Estimates, from a fitted model

Table. ML-estimated optical dielectric constant.
C2SeN2O2 is 3.25
SrLi1.85Mg0.15Sn is 12.2
TlTcO4 is 4.48
ReBi3O8 is 6.0